Surrogate-model predictions for possibly hypothetical materials (not simulated directly).

- Pt-terminated delafossite-type PtCoO2(0001)–Cr(110) interface: ML-r2SCAN+rVV10 (remark: this method failed a lab check) reversible work per unit area to separate the interface into two free surfaces 5.97 J/m2
- TiO2-terminated cubic perovskite-type SrTiO3(001)–Ni(111) interface: ML-r2SCAN+rVV10 (remark: this method failed a lab check) reversible work per unit area to separate the interface into two free surfaces 1.59 J/m2
- Si-terminated FeSi-type CoSi(111)–Sb(0001) interface: ML-r2SCAN+rVV10 (remark: this method failed a lab check) reversible work per unit area to separate the interface into two free surfaces 1.34 J/m2
- Ga2O3(010) (β-gallia type)–Mg(0001) interface: ML-r2SCAN+rVV10 (remark: this method failed a lab check) reversible work per unit area to separate the interface into two free surfaces 2.35 J/m2
- Pb(001) on CaWO4(001) (scheelite structure): ML-r2SCAN+rVV10 (remark: this method failed a lab check) reversible work per unit area to separate the interface into two free surfaces 0.28 J/m2
- matlockite-type LaOBr(001)–Be(0001) interface: ML-r2SCAN+rVV10 (remark: this method failed a lab check) reversible work per unit area to separate the interface into two free surfaces 0.20 J/m2
- rock salt-type SrO(001)–Cr(110) interface: ML-r2SCAN+rVV10 (remark: this method failed a lab check) reversible work per unit area to separate the interface into two free surfaces 1.08 J/m2
- β-NaFeO2-type LiGaO2(100)–In(101) interface: ML-r2SCAN+rVV10 (remark: this method failed a lab check) reversible work per unit area to separate the interface into two free surfaces 1.34 J/m2